Compound  Symmetry  Method  Stiffness matrix element C33 [GPa]
trigonal Zr7Nb7Co2As8  P-3, #147  ML-r2SCAN  282
orthorhombic CdAsP  Ibca, #73  ML-r²SCAN+rVV10  87
Na2As(CO3)2(OH)  C2/c  ML-r²SCAN+rVV10  64
Nd3Li13B2  Amm2  ML-r2SCAN  42
tetragonal Al4NiCu3  P4/mmm, #123  ML-r2SCAN  170
VAs2O5  Pnma  ML-r²SCAN+U  49
Cu2NiMoO6  P4/nmm  ML-r²SCAN+U  169
tetragonal Fe5Ga2Ge  I4/mcm, #140  ML-r2SCAN  212
rhombohedral Zr3Co8Cu  R3m, #160  ML-r2SCAN  255
trigonal ordered Sc2Ti3Al4.5In1.5Sn  P-3m1, #164  ML-r2SCAN  176
rhombohedral Pd3Te2  R32, #155  ML-r2SCAN  136
rhombohedral Ca4NbCu2Zn  R-3m, #166  ML-r2SCAN  69
MgAuAl4Ge2  P-3m1  ML-r2SCAN  140
monoclinic Zn2CoTa2O8  C2/c, #15  ML-r²SCAN+U  256
monoclinic Ca2BaN2  C2/m, #12  ML-r2SCAN  84
C12H9Cl2N5OHg2  C2/c  ML-r²SCAN+rVV10  27